Neural-network predictions (not simulated directly).

We ran ML-DD-RSH-CAM on Mg on Sc's site in ScSbSe3 in P21/m (remark: further charges may be stable) and found that its transition level ε(−/0) measured from the VBM is 0.00 eV.

When a vacant S site (Va$_\text{S}$) in monoclinic Li$_{2}$Al$_{2}$Se$_{3}$S in C2, no. 5 is calculated with ML-DD-RSH-CAM (remark: further charges may be stable), the transition level ε(−/0) measured from the VBM is 4.26 eV.

When Mn at the Ca position (Mn$_\text{Ca}$) in orthorhombic dicalcium stannide is calculated with ML-DD-RSH-CAM (remark: further charges may be stable), the transition level ε(−/0) measured from the VBM is 0.26 eV.

We ran ML-DD-RSH-CAM on N at the Te position (N$_\text{Te}$) in monoclinic Ag$_{2}$CdSiTeSe$_{3}$ in Cm, no. 8 (remark: further charges may be stable) and found that its transition level ε(−/0) measured from the VBM is 0.05 eV.

When Mg at the La position (Mg$_\text{La}$) in tetragonal lanthanum oxide chloride in P4/nmm, no. 129 is calculated with ML-HSE06 (remark: further charges may be stable), the transition level ε(−/0) measured from the VBM is 0.78 eV.

We ran ML-HSE06 on C at the As position (C$_\text{As}$) in hexagonal LiBaAs in P$\bar{6}$m2, no. 187 (remark: further charges may be stable) and found that its transition level ε(−/0) measured from the VBM is 0.93 eV.

When antisite P on the Ga sublattice (P$_\text{Ga}$) in tetragonal ordered Ga$_{0.75}$In$_{0.25}$P in I$\bar{4}$2m, no. 121 is calculated with ML-HSE06 (remark: further charges may be stable), the transition level ε(−/0) measured from the VBM is 1.89 eV.

When a vacant Ni site (Va$_\text{Ni}$) in trigonal MgNi$_{4}$O$_{5}$ in P3m1, no. 156 is calculated with ML-r2SCAN with HSE06 band edges (remark: further charges may be stable), the transition level ε(−/0) measured from the VBM is 0.69 eV.

We ran ML-r2SCAN with HSE06 band edges on Mg at the Ga position (Mg$_\text{Ga}$) in monoclinic Cs$_{4}$GaAlBi$_{4}$ in P2$_{1}$/m, no. 11 (remark: further charges may be stable) and found that its transition level ε(−/0) measured from the VBM is 0.42 eV.

When a H interstitial (H$_\text{i}$) in cubic YPdSb in F$\bar{4}$3m, no. 216 is calculated with ML-r2SCAN with HSE06 band edges (remark: further charges may be stable), the transition level ε(−/0) measured from the VBM is 0.05 eV.

When In at the Ge position (In$_\text{Ge}$) in orthorhombic Sr$_{3}$GeO in Pnma, no. 62 is calculated with ML-HSE06 (remark: further charges may be stable), the transition level ε(−/0) measured from the VBM is 0.24 eV.

When Mg at the In position (Mg$_\text{In}$) in orthorhombic InSbS$_{3}$ in Pnma, no. 62 is calculated with ML-HSE06 (remark: further charges may be stable), the transition level ε(−/0) measured from the VBM is 0.21 eV.